Formula & Symmetry & System & Method & Remark & Result \\
\hline
Mn$_{13}$Si$_4$ (manganese silicide) & Pbam & - & ML-HSE06 & - & predicted energy band gap 0.0 eV \\
junction between SiGe (Ge fraction 0.40625) and AlAs, coherently strained to (001)-oriented Si$_{0.25}$Ge$_{0.75}$ & - & - & ML-HSE06+SOC & this method failed a lab check & valence band offset ΔE$_v$ (positive if lower in AlAs) 0.7 eV \\
amorphous Sb$_{28}$Ge$_{28}$Te$_{44}$ & - & - & ML-r²SCAN with HSE06's shift & a learned potential made the glass; this method failed a lab check & predicted Tauc band gap 0.4 eV \\
Fd-3m LiZn(100) on Fm-3m Li2Te(111) & - & - & ML-r²SCAN+rVV10 with HSE06 band edges & this method failed a lab check & E$_c$ − E$_F$ at the interface 0.9 eV \\
La$_4$Pd$_3$P$_5$ (lanthanum palladium phosphide) & Pmc2$_1$ & - & ML-r2SCAN & - & Drude plasma energy ħΩ_p 1.5 eV \\
NiSb in contact with InGaP$_2$(110) & - & - & ML-r2SCAN & - & interfacial energy 0.8 J m⁻² \\
Sr-Co-Ag compound Sr$_2$CoAg & Amm2 & - & ML-r2SCAN & - & Drude plasma energy ħΩ_p 1.9 eV \\
calcium metaphosphate & P$\bar{1}$ & - & ML-r2SCAN & - & isotropic average of the lattice thermal conductivity tensor at 300 K without isotopic disorder (phonon Boltzmann equation, r2SCAN meta-GGA) 2.5 W/m-K \\
FePt$_2$O$_3$ (iron platinum oxide) & Ama2 & (010) slab & ML-r2SCAN & - & energy of adsorption of H$_2$O (r²SCAN meta-GGA) -1.0 eV \\
Pd$_2$Ga in contact with AlSb(110) & - & - & ML-r2SCAN & - & interfacial energy 0.3 J m⁻² \\
AgSbMo$_4$O$_{14}$ & I4 & - & ML-HSE06 & - & predicted energy band gap 3.5 eV \\
Tl(0001)/single-layer h-BN contact & - & - & ML-r²SCAN+rVV10 with HSE06 band edges & this method failed a lab check & E$_c$ − E$_F$ at the interface 2.2 eV \\
BaSrO2 & Pnma & interstitial H, in the growth that favours it most & ML-r²SCAN with HSE06 band edges & further charges may be stable & defect formation energy E^f for a mid-gap Fermi level 0.5 eV \\
monolayer α-In2Se3 (octahedral In down) on ZrSiS & - & - & ML-r²SCAN+rVV10 with HSE06 band edges & this method failed a lab check & E$_c$ − E$_F$ at the interface -0.2 eV \\
Rb-Na compound Rb$_{12}$Na & Im$\bar{3}$ & - & ML-r2SCAN & - & bulk modulus B$_0$ 8 GPa \\
V5P2Pd10Pt3 & Pmm2 & - & ML-PBEsol & - & bulk modulus B$_0$ 222 GPa \\